Estimates from a network trained on simulations for possibly hypothetical materials (not first-principles results):

We ran ML-r²SCAN+rVV10 on the ML HfS₂/Ag(110) interface and found that its Wad (unrelaxed) is 0.82 J/m2. When monolayer WSSe (S side down) on NiSi2(110) is calculated with ML-r²SCAN+rVV10, the Wad (unrelaxed) is 0.36 J/m2. When monolayer WSi2N4 on Pb(110) is calculated with ML-r²SCAN+rVV10, the Wad (unrelaxed) is 0.29 J/m2. When the ML BiOI/Mg(0001) interface is calculated with ML-r²SCAN+rVV10, the Wad (unrelaxed) is 0.25 J/m2. We ran ML-r²SCAN+rVV10 on the ML BiOCl/Ni(111) interface and found that its Wad (unrelaxed) is 0.51 J/m2. When the ML MoTe₂/NiSi₂(110) interface is calculated with ML-r²SCAN+rVV10, the Wad (unrelaxed) is 0.40 J/m2. When monolayer InSe on NbN(100) is calculated with ML-r²SCAN+rVV10, the Wad (unrelaxed) is 1.52 J/m2. We ran ML-r²SCAN+rVV10 on the ML MoS₂/In(101) interface and found that its Wad (unrelaxed) is 0.46 J/m2. We ran ML-r²SCAN+rVV10 on the ML WSi₂N₄/TiC(100) interface and found that its Wad (unrelaxed) is 0.40 J/m2. We ran ML-r²SCAN+rVV10 on monolayer PtTe2 on PtTe and found that its Wad (unrelaxed) is 0.45 J/m2. When the ML MoSe₂/ZrSiS interface is calculated with ML-r²SCAN+rVV10, the Wad (unrelaxed) is 0.30 J/m2. When the ML antimonene/CoSi₂(110) interface is calculated with ML-r²SCAN+rVV10, the Wad (unrelaxed) is 1.36 J/m2. When the ML Sb₂Te₃/Y(0001) interface is calculated with ML-r²SCAN+rVV10, the Wad (unrelaxed) is 3.94 J/m2. When the ML BiOCl/Sn(100) interface is calculated with ML-r²SCAN+rVV10, the Wad (unrelaxed) is 0.27 J/m2. When the ML MoSSe (Se side down)/PdTe₂ interface is calculated with ML-r²SCAN+rVV10, the Wad (unrelaxed) is 0.30 J/m2. We ran ML-r²SCAN+rVV10 on the ML ZrNCl/WSi₂(110) interface and found that its Wad (unrelaxed) is 0.38 J/m2. We ran ML-r²SCAN+rVV10 on the ML PdS₂/AuIn₂(111) interface and found that its Wad (unrelaxed) is 0.52 J/m2. When the ML SnS/RuO₂(110) interface is calculated with ML-r²SCAN+rVV10, the Wad (unrelaxed) is 1.90 J/m2. We ran ML-r²SCAN+rVV10 on the ML SnSe₂/Ag(111) interface and found that its Wad (unrelaxed) is 1.04 J/m2. We ran ML-r²SCAN+rVV10 on monolayer phosphorene on 1T-TaSe2 and found that its Wad (unrelaxed) is 0.30 J/m2. When the ML GaSe/TiS₂ interface is calculated with ML-r²SCAN+rVV10, the Wad (unrelaxed) is 0.25 J/m2. We ran ML-r²SCAN+rVV10 on the ML BiOI/Pd(110) interface and found that its Wad (unrelaxed) is 1.08 J/m2. We ran ML-r²SCAN+rVV10 on monolayer ZrSe2 on Ti(10-11) and found that its Wad (unrelaxed) is 2.79 J/m2. When monolayer PdSe2 on ZrTe2 is calculated with ML-r²SCAN+rVV10, the Wad (unrelaxed) is 0.26 J/m2. We ran ML-r²SCAN+rVV10 on the ML PtSe₂/HfTe₂ interface and found that its Wad (unrelaxed) is 0.25 J/m2. We ran ML-r²SCAN+rVV10 on the ML HfSe₂/Tl(101̄0) interface and found that its Wad (unrelaxed) is 0.48 J/m2. When the ML Sb₂Te₃/ZrN(100) interface is calculated with ML-r²SCAN+rVV10, the Wad (unrelaxed) is 1.27 J/m2. We ran ML-r²SCAN+rVV10 on the ML ZrS₂/Zr(0001) interface and found that its Wad (unrelaxed) is 3.31 J/m2. We ran ML-r²SCAN+rVV10 on monolayer Sb2Te3 on Ti(10-11) and found that its Wad (unrelaxed) is 4.44 J/m2. When the ML α-In₂Se₃ (tetrahedral In down)/WSi₂(110) interface is calculated with ML-r²SCAN+rVV10, the Wad (unrelaxed) is 1.67 J/m2. We ran ML-r²SCAN+rVV10 on the ML MoSSe (Se side down)/Ni(100) interface and found that its Wad (unrelaxed) is 1.45 J/m2. We ran ML-r²SCAN+rVV10 on the ML MoTe₂/Au(111) interface and found that its Wad (unrelaxed) is 0.77 J/m2.